Values estimated by a neural network for real and hypothetical materials:

Task: estimate the ML-r²SCAN result for the crystalline Mo3ZrN4/HfSiO4 interface, with 2 interfacial O atoms per nm² (remark: a learned potential made the glass; this method failed a lab check).
Answer: effective work function 4.65 eV

Task: estimate the ML-r²SCAN result for the W3Si/Al2O3 interface, with 7 interfacial O atoms per nm² (remark: a learned potential made the glass; this method failed a lab check).
Answer: effective work function 4.80 eV

Task: estimate the ML-r²SCAN result for the Pt3Ta/Al2O3 interface, with 2 interfacial O atoms per nm² (remark: a learned potential made the glass; this method failed a lab check).
Answer: effective work function 5.03 eV

Q: What does ML-r²SCAN give for the crystalline W3Lu/ZrO2 interface, with 7 interfacial O atoms per nm² (remark: a learned potential made the glass; this method failed a lab check)?
A: The effective work function is 3.68 eV.

Task: estimate the ML-r²SCAN result for the crystalline IrMo/ZrO2 interface, with 4.5 interfacial O atoms per nm² (remark: a learned potential made the glass; this method failed a lab check).
Answer: effective work function 4.73 eV

Q: What does ML-r²SCAN give for the Nb3Ta/Al2O3 interface, with 7 interfacial O atoms per nm² (remark: a learned potential made the glass; this method failed a lab check)?
A: The effective work function is 4.36 eV.

Task: estimate the ML-r²SCAN result for crystalline VW on amorphous HfO2 with 7 O/nm² between them (remark: a learned potential made the glass; this method failed a lab check).
Answer: effective work function 4.38 eV

Task: estimate the ML-r²SCAN result for the largely disordered Tl/Al2O3 interface, with 2 interfacial O atoms per nm² (remark: a learned potential made the glass; this method failed a lab check).
Answer: effective work function 4.51 eV

Q: What does ML-r²SCAN give for the Ru3Mo/Al2O3 interface, with 4.5 interfacial O atoms per nm² (remark: a learned potential made the glass; this method failed a lab check)?
A: The effective work function is 5.04 eV.

Q: What does ML-r²SCAN give for the CaPb/HfSiO4 interface (remark: a learned potential made the glass; this method failed a lab check)?
A: The effective work function is 3.67 eV.

Task: estimate the ML-r²SCAN result for crystalline HfV on amorphous HfO2 (remark: a learned potential made the glass; this method failed a lab check).
Answer: effective work function 3.57 eV

Q: What does ML-r²SCAN give for the Re3Al/Al2O3 interface (remark: a learned potential made the glass; this method failed a lab check)?
A: The effective work function is 3.94 eV.

Q: What does ML-r²SCAN give for the crystalline Ti3NbC4/ZrO2 interface, with 2 interfacial O atoms per nm² (remark: a learned potential made the glass; this method failed a lab check)?
A: The effective work function is 3.69 eV.

Q: What does ML-r²SCAN give for the crystalline VZr/Al2O3 interface, with 4.5 interfacial O atoms per nm² (remark: a learned potential made the glass; this method failed a lab check)?
A: The effective work function is 3.46 eV.

Task: estimate the ML-r²SCAN result for the VNb/Al2O3 interface (remark: a learned potential made the glass; this method failed a lab check).
Answer: effective work function 3.82 eV

Q: What does ML-r²SCAN give for Cr3Mo on amorphous HfSiO4 (remark: a learned potential made the glass; this method failed a lab check)?
A: The effective work function is 4.16 eV.

Q: What does ML-r²SCAN give for W3Cd on amorphous HfO2 with 2 O/nm² between them (remark: a learned potential made the glass; this method failed a lab check)?
A: The effective work function is 4.15 eV.

Task: estimate the ML-r²SCAN result for the La3Nb/Al2O3 interface (remark: a learned potential made the glass; this method failed a lab check).
Answer: effective work function 3.40 eV

Q: What does ML-r²SCAN give for the In3Mo/HfO2 interface (remark: a learned potential made the glass; this method failed a lab check)?
A: The effective work function is 3.98 eV.

Task: estimate the ML-r²SCAN result for AuZr on amorphous HfSiO4 (remark: a learned potential made the glass; this method failed a lab check).
Answer: effective work function 3.99 eV

Task: estimate the ML-r²SCAN result for the Ti3Al/HfO2 interface, with 2 interfacial O atoms per nm² (remark: a learned potential made the glass; this method failed a lab check).
Answer: effective work function 3.64 eV

Task: estimate the ML-r²SCAN result for the V3Os/ZrO2 interface, with 2 interfacial O atoms per nm² (remark: a learned potential made the glass; this method failed a lab check).
Answer: effective work function 3.99 eV

Task: estimate the ML-r²SCAN result for Bi3Fe on amorphous HfO2 with 4.5 O/nm² between them (remark: a learned potential made the glass; this method failed a lab check).
Answer: effective work function 4.85 eV

Q: What does ML-r²SCAN give for the crystalline Sn/HfSiO4 interface, with 2 interfacial O atoms per nm² (remark: a learned potential made the glass; this method failed a lab check)?
A: The effective work function is 4.81 eV.